Machine-learning estimates, not calculations

Within estimated HSE, Mn hopping between interstitial positions in ordered zinc-blende Si$_{0.5}$Ge$_{0.5}$ (q=+2) is found to have a migration barrier of 0.71 eV.
K hopping between interstitial positions in rutile SnO$_{2}$ (q=+1) was studied in ML-estimated HSE, where its migration barrier equals 0.41 eV.